{"formula": "NaHAs2O6", "sg": "P21/c", "xc": "ML-DFT (r2SCAN)", "bulk modulus [GPa]": 58}
{"formula": "cubic Rb2LiYCl6", "sg": "Fm-3m, No. 225", "xc": "ML-DFT (r2SCAN)", "bulk modulus [GPa]": 24.4}
{"formula": "hexagonal IrAg3", "sg": "P6_3/mcm, No. 193", "xc": "ML-DFT (r2SCAN)", "bulk modulus [GPa]": 146}
{"formula": "monoclinic Hg2ZnF6", "sg": "P2_1/c, No. 14", "xc": "ML-r2SCAN+U", "bulk modulus [GPa]": 59}
{"formula": "Ti6AuZn5", "sg": "Cmmm", "xc": "ML-DFT (r2SCAN)", "bulk modulus [GPa]": 124}
{"formula": "tetragonal Cs8Sn21Pb3O32", "sg": "P4, No. 75", "xc": "ML-r2SCAN+U", "bulk modulus [GPa]": 26.5}
{"formula": "hexagonal La16V8Co4C3N4", "sg": "P6_3mc, No. 186", "xc": "ML-DFT (r2SCAN)", "bulk modulus [GPa]": 68}
{"formula": "trigonal MgAl2GeN4", "sg": "P-31m, No. 162", "xc": "ML-DFT (r2SCAN)", "bulk modulus [GPa]": 194}
{"formula": "orthorhombic Ca3Ta2Ti8Mn6B30", "sg": "Immm, No. 71", "xc": "ML-DFT (r2SCAN)", "bulk modulus [GPa]": 212}
{"formula": "CsBiMo2O8", "sg": "Pccm", "xc": "ML-DFT (r2SCAN)", "bulk modulus [GPa]": 33.0}
{"formula": "La5Te4I", "sg": "R-3m", "xc": "ML-r2SCAN+rVV10", "bulk modulus [GPa]": 57}
{"formula": "triclinic K2NaIrH6", "sg": "P1, No. 1", "xc": "ML-r2SCAN+rVV10", "bulk modulus [GPa]": 23.7}
{"formula": "Fe6B2Sb", "sg": "P42/mcm", "xc": "ML-DFT (r2SCAN)", "bulk modulus [GPa]": 155}
{"formula": "orthorhombic Cu2PSe3", "sg": "Pnnm, No. 58", "xc": "ML-r2SCAN+rVV10", "bulk modulus [GPa]": 53}
{"formula": "tetragonal Nd2LuBeGa2O8", "sg": "P4/mmm, No. 123", "xc": "ML-DFT (r2SCAN)", "bulk modulus [GPa]": 180}
{"formula": "monoclinic Ti2BeZn2Se", "sg": "Cm, No. 8", "xc": "ML-r2SCAN+D4", "bulk modulus [GPa]": 113}
{"formula": "hexagonal Lu2Ta3N4", "sg": "P6_3/mmc, No. 194", "xc": "ML-DFT (r2SCAN)", "bulk modulus [GPa]": 261}
{"formula": "hexagonal Zr3W2ZnC4", "sg": "P6_3/mmc, No. 194", "xc": "ML-DFT (r2SCAN)", "bulk modulus [GPa]": 227}
{"formula": "RbVO2", "sg": "Ima2", "xc": "ML-r2SCAN+U+rVV10", "bulk modulus [GPa]": 58}
{"formula": "cubic Na11Li5Ba14N6", "sg": "F-43m, No. 216", "xc": "ML-DFT (r2SCAN)", "bulk modulus [GPa]": 11.4}
{"formula": "rhombohedral Cs2Pd3", "sg": "R-3m, No. 166", "xc": "ML-DFT (r2SCAN)", "bulk modulus [GPa]": 22.6}
{"formula": "tetragonal Ba2SrZn3", "sg": "P4/mmm, No. 123", "xc": "ML-DFT (r2SCAN)", "bulk modulus [GPa]": 24.6}
{"formula": "tetragonal KNaLa2V2O8", "sg": "P4/nmm, No. 129", "xc": "ML-DFT (r2SCAN)", "bulk modulus [GPa]": 101}
{"formula": "rhombohedral Cu2HfO4", "sg": "R-3, No. 148", "xc": "ML-r2SCAN+U+rVV10", "bulk modulus [GPa]": 153}